Estimated by a model fitted to DFT

RuAl (110) on orthorhombic SrZrO3 (010) by ML-predicted r2SCAN+rVV10 (remark: this method failed a lab check: work of separation) -> work of separation 1.6 J/m²
K2PdCl4 (201) on PbSb2O6 (10-11) by ML-predicted r2SCAN+rVV10 -> work of separation 0.4 J/m²
Rh2P (110) on β-Co (111) by ML-predicted r2SCAN+rVV10 -> work of separation 3.4 J/m²
BaSiF6 (11-20) on BaS3 (100) by ML-predicted r2SCAN+rVV10 -> work of separation 0.3 J/m²
Ti (0001)/C49-structured HfSi2 (101) stack by ML-predicted r2SCAN+rVV10 (remark: this method has passed no lab check, and failed one on pairs that react) -> work of separation 4.3 J/m²
Fm-3m NdTe(100) on P6/mmm HfB2(10-11) by ML-predicted r2SCAN+rVV10 -> work of separation 1.9 J/m²
MoP (10-10) on CaTi2O4 (021) by ML-predicted r2SCAN+rVV10 -> work of separation 3 J/m²
P6/mmm HfB2(0001) on Pnma LaRhO3(100) by ML-predicted r2SCAN+rVV10 (remark: this method failed a lab check: work of separation) -> work of separation 6.1 J/m²